Machine-learning estimates, not calculations

{"compound": "wurtzite GaN", "space_group": "P63mc", "system": "V_Ga-N_i pair", "method": "ML-HSE06", "binding energy (positive if they attract) (v_Ga(-2) + N_i(0) → v_Ga–N_i(-2)) [eV]": 3.19}
{"compound": "bixbyite In2O3", "system": "interstitial Hf atoms, q = +2", "method": "surrogate HSE06", "kinetic barrier to long-range diffusion [eV]": 1.93}
{"compound": "Ge-I", "system": "Sn_Ge-Mn_i complex", "method": "ML-HSE06", "reaction energy gain for Sn_Ge(0) + Mn_i(+2) → Sn_Ge–Mn_i(+2) [eV]": 0.07}
{"compound": "cubic GaAs", "system": "nearest-neighbor pair of Mg in place of one Ga atom and Cu at a Ga site", "method": "ML-predicted HSE06", "remark": "shallow levels aren't counted", "thermodynamic -1/-2 level above the valence band [eV]": 0.43}
{"compound": "rutile (TiO2)", "system": "Fe at an interstitial site and F at a site normally held by O on neighbouring sites", "method": "ML-predicted HSE06", "binding energy, neutral complex from neutral partners [eV]": 0.04}
{"compound": "bulk 2H-WS2", "system": "Be on W's site next to interstitial H", "method": "ML-HSE06", "remark": "shallow levels aren't counted", "transition level above valence band (-1/-2) [eV]": 1.05}
{"compound": "diamond", "system": "-2 state of the B interstitial", "method": "estimated HSE06", "migration barrier [eV]": 2.73}
{"compound": "rock-salt MgO", "system": "B on Mg's site next to interstitial Ni", "method": "ML-HSE06", "complex binding energy with E_F at the valence band's top [eV]": 0.3}
{"compound": "α-quartz SiO2", "space_group": "P3221", "system": "Li at a Si site beside a B atom occupying a Si site", "method": "ML-predicted HSE06", "remark": "shallow levels aren't counted", "ε(+1/0) above the valence band maximum [eV]": 1.17}
{"compound": "zinc-blende BN", "system": "Br on the N sublattice with W occupying one B site as its nearest neighbour", "method": "ML-predicted HSE06", "fixed-charge binding energy for Br_N(0) + W_B(-1) → Br_N–W_B(-1) [eV]": 2.48}
{"compound": "zinc-blende ZnSe", "system": "B substituting for Zn next to S occupying one Se site", "method": "ML-estimated HSE06", "remark": "shallow levels aren't counted", "transition level above valence band (+1/-1) [eV]": 2.35}
{"compound": "4H-SiC", "space_group": "P63mc", "system": "K on C's site next to interstitial O", "method": "ML-HSE06", "binding energy with pair and constituents neutral [eV]": 2.02}
{"compound": "bulk 2H-MoS2", "system": "nearest-neighbor pair of a Sr atom occupying a Mo site and P substituting for S", "method": "ML-HSE06", "Fermi-level-dependent binding energy at the conduction band's bottom [eV]": -0.94}
{"compound": "tetragonal ZrO2", "system": "interstitial Hf atom, q = +2", "method": "estimated r2SCAN", "diffusion barrier [eV]": 2.17}
{"compound": "alpha-Al2O3", "space_group": "R-3c", "system": "Fe on the Al site next to a Te atom occupying an O site", "method": "ML-predicted HSE06", "remark": "shallow levels aren't counted", "transition level below conduction band (+3/+2) [eV]": 7.16}
{"compound": "rhombohedral LaAlO3", "space_group": "R-3c", "system": "interstitial Cl atom and Cr at an interstitial site on neighbouring sites", "method": "estimated HSE06", "remark": "shallow levels aren't counted", "transition level above valence band (+4/+3) [eV]": 1.41}
{"compound": "hafnon, HfSiO4", "system": "nearest-neighbour configuration of a single Y atom replacing Hf and the K_Si substitutional defect", "method": "estimated HSE06", "remark": "shallow levels aren't counted", "0/-1 thermodynamic level (from VBM) [eV]": 1.72}
{"compound": "Si", "system": "interstitial vanadium paired with substitutional C", "method": "ML-estimated HSE", "association energy (isolated defects minus complex) for neutral pair from neutral constituents [eV]": 0.26}
{"compound": "Sc2O3", "space_group": "Ia-3", "system": "Cl_O bound to a nearest-neighbour O vacancy [+1], bixbyite", "method": "ML-r2SCAN", "migration barrier [eV]": 2.98}
{"compound": "HfO2", "space_group": "Pca21", "system": "B on Hf's site next to Y on Hf's site", "method": "ML-estimated HSE06", "binding energy with pair and constituents neutral [eV]": 1.33}
{"compound": "InGaAs2", "space_group": "P-4m2", "system": "+1 state of the Li interstitial, ordered zinc-blende", "method": "ML-r2SCAN", "energy barrier for diffusion (excluding formation) [eV]": 0.48}
{"compound": "β-Ga2O3", "system": "nearest-neighbor pair of a sulfur atom occupying an oxygen site and a P_Ga substitution", "method": "ML-estimated HSE06", "remark": "shallow levels aren't counted", "+4/+2 level relative to the VBM [eV]": 1.03}
{"compound": "zinc-blende InP", "space_group": "F-43m", "system": "1NN complex of Ga at a site normally held by P with the As-on-In substitution", "method": "ML-predicted HSE06", "energy gain upon As_In(+1) + Ga_P(-1) → As_In–Ga_P(0) [eV]": 1.79}
{"compound": "2H-WSe2", "space_group": "P63/mmc", "system": "first-neighbour pair formed by O substituting for Se and the Cu interstitial", "method": "ML-predicted HSE06", "remark": "shallow levels aren't counted", "location of ε(+1/0) above the valence band edge [eV]": 1.29}